Rough figures, taken from calculations and perturbed at random.

Checked the approximate DFT-HSE06 metastable (3-/4-) thermodynamic transition level above the valence band edge for the barium–magnesium complex (Ba_Hf–Mg_Hf) in monoclinic HfO2 and got 2.45 eV.
Approximate r2SCAN+rVV10 with HSE06 band edges puts the valence band lineup (HfS2 measured from InOCl) for a vertical InOCl/HfS2 heterostructure of monolayers (remark: this method failed a lab check: barrier for holes) at about 1.7 eV.
When Ga on Hf's site next to Ti on Hf's site in HfZrO4 (Pc, an ordered alloy) is treated with approximate DFT-HSE06, the E_bind (neutral defects, positive = bound) is about 0.4 eV.
Going by approximate r2SCAN+rVV10 with HSE06 band edges, the conduction band lineup (SrCaSn measured from ZnSb2O6) for the SrCaSn(100)/ZnSb2O6(101) interface should be 1.11 eV.
With approximate r2SCAN+rVV10 with HSE06 band edges, the conduction band lineup (Ba3MgNb2O9 measured from GeO2) for the Ba3MgNb2O9(01-11)/tetragonal GeO2(100) interface is about 0.29 eV.
Checked the approximate DFT-r2SCAN unrelaxed work of adhesion for HfSiO4 with a W3Re metal gate (remark: a learned potential made the glass) and got 1.9 J/m².
The predicted (5+/3+) thermodynamic transition level above the valence band edge for the sulfur–vacancy complex (S_O–V_Ga) in beta-Ga2O3 (remark: S_O–v_Ga(+5) may not be converged; S_O–v_Ga(+3) can rearrange into a lower defect; S_O–v_Ga can rearrange into a lower defect), using approximate DFT-HSE06, is 1.66 eV.
At the approximate DFT-HSE06 level, the (5+/3+) thermodynamic transition level below the conduction band edge for N on O's site in HfZrO4 (Pc, an ordered alloy) (remark: the host may rearrange around N_O(+5); N_O(+5) may not be converged) is about 4.5 eV.
Next is the barium–zirconium complex (Ba_Hf–Zr_Hf) in monoclinic HfO2 (P2_1/c) (remark: the host may rearrange around Ba_Hf–Zr_Hf(0); the host may rearrange around Ba_Hf(0)), where approximate DFT-r2SCAN puts the E_bind (Ba_Hf⁰ + Zr_Hf⁰ -> (Ba_Hf-Zr_Hf)⁰, positive = bound) at about 0.24 eV.
Method: approximate r2SCAN+rVV10; property: rigid work of separation; structure: a Ca2N contact to ML phosphorene (remark: the sheet didn't stay whole); value: 1.90 J/m².
Applied to the O-doped Mo Σ9(221) grain boundary (interstitial site 1), approximate DFT-r2SCAN gives the segregation energy per point defect as about -2.6 eV.
Using approximate r2SCAN (Ansatz, relaxing), we find that the segregation energy per point defect for a Σ17(410) grain boundary in Cu with C at both interstitial site 2 and the loose substitutional site, and S at the tight substitutional site is -1.33 eV.
Approximate DFT-HSE06 puts the energy difference (Sb site in the 3rd atomic plane of GaSb minus main interface site) for tellurium occupying the antimony site at the boundary between the InAs layer and the underlying GaSb(001) (1.33×10¹⁴ atoms/cm²) at 0.2 eV.
